At the ML-r²SCAN level, PbSi₁₅F₆₄ (P-43m) shows an effective mass (holes) of 33 mₑ.
According to ML-r²SCAN, Pr₂OsO₆ (P2₁/c) has an effective mass (holes) of 9 mₑ.
At the ML-r²SCAN+rVV10 level, Na₂Y₄NpBi₆S₁₈ (P2/c) shows an effective mass (holes) of 1.9 mₑ.
According to ML-r²SCAN, ZnLu2S4 (Fd-3m) has an effective mass (holes) of 0.9 mₑ.
According to ML-r²SCAN+rVV10, HgPuH₂Cl₈ (P-1) has an effective mass (holes) of 6 mₑ.
At the ML-r²SCAN level, Sr3NiOs2O9 (P-3m1) shows an effective mass (holes) of 2.9 mₑ.
At the ML-r²SCAN+U level, Sr₂La₂CoCr₂O₁₂ (R-3m) shows an effective mass (holes) of 3 mₑ.
At the ML-r²SCAN level, NaBa₂NTe (P4/mmm) shows an effective mass (holes) of 0.7 mₑ.
According to ML-r²SCAN, Rb4CaU3O12 (Im-3m) has an effective mass (holes) of 2.5 mₑ.
According to ML-r²SCAN, Na2Ag3F8 (P-1) has an effective mass (holes) of 14 mₑ.
At the ML-r²SCAN level, Y₂Si₄Ge₂Te₄O₂₃ (Pc) shows an effective mass (holes) of 5 mₑ.
According to ML-r²SCAN+rVV10, Fe₈H₁₇N₃O₄ (P2₁) has an effective mass (holes) of 18 mₑ.
At the ML-r²SCAN+rVV10 level, NaLiNpBr₆ (P-31c) shows an effective mass (holes) of 10 mₑ.
At the ML-r²SCAN+U level, Bi₂CdMnAl₂(PO₄)₂(OH)₂F₄ (P-1) shows an effective mass (holes) of 17 mₑ.
According to ML-r²SCAN+rVV10, C₇H₅B₃OS (P2₁/c) has an effective mass (holes) of 4 mₑ.
According to ML-r²SCAN, NaSrP₃O₉ (P-1) has an effective mass (holes) of 11 mₑ.
At the ML-r²SCAN level, Sr6YGa(BiO3)6 (Cm) shows an effective mass (holes) of 2.0 mₑ.
At the ML-r²SCAN+rVV10 level, Si13H10ClI2N (C2/c) shows an effective mass (holes) of 1.9 mₑ.
At the ML-r²SCAN+U+rVV10 level, CeCoInCl₆ (Pc) shows an effective mass (holes) of 9 mₑ.
At the ML-r²SCAN level, holmium oxide telluride (I4/mmm) shows an effective mass (holes) of 0.4 mₑ.
According to ML-r²SCAN, Cs₄TeO₅ (I4) has an effective mass (holes) of 14 mₑ.
According to ML-r²SCAN+rVV10, CaAgSF (P-1) has an effective mass (holes) of 1.2 mₑ.
According to ML-r²SCAN+U, Fe₃Cr₂Sb(TaO₄)₆ (P1) has an effective mass (holes) of 28 mₑ.
At the ML-r²SCAN+U level, CuMg14NiO16 (P31m) shows an effective mass (holes) of 8 mₑ.
According to ML-r²SCAN+U+rVV10, Zn3NiBr8 (R-3m) has an effective mass (holes) of 1.9 mₑ.
According to ML-r²SCAN, Rb₃Sc₃HfS₈ (R-3m) has an effective mass (holes) of 0.7 mₑ.
According to ML-r²SCAN+rVV10, C₁₂H₁₂BiI₃N₂ (P-1) has an effective mass (holes) of 3 mₑ.
According to ML-r²SCAN, LiGdPtSn (F-43m) has an effective mass (holes) of 0.29 mₑ.
At the ML-r²SCAN level, RaSn₃O₄ (P-62c) shows an effective mass (holes) of 1.2 mₑ.
According to ML-r²SCAN+rVV10, Se₁₁H₁₈N₂O₃S₂ (P-1) has an effective mass (holes) of 3.2 mₑ.
At the ML-r²SCAN level, Ba3CdSb2O9 (I4) shows an effective mass (holes) of 2.0 mₑ.
At the ML-r²SCAN+rVV10 level, SbTeBr (P3m1) shows an effective mass (holes) of 0.6 mₑ.